# Surrogate-model predictions for known or invented materials (not simulated directly)

amorphous 26.5La$_{2}$O$_{3}$-25Al$_{2}$O$_{3}$-48.5SiO$_{2}$ (mol%)
functional: ML-r2SCAN meta-GGA
remark: a learned potential made the glass
estimated gap with tail states: 4.38 eV

Ir(111)–NaTaO$_{3}$(010) (orthorhombic perovskite structure) interface
functional: ML-r²SCAN+rVV10 with HSE06 band edges
electron barrier: 0.99 eV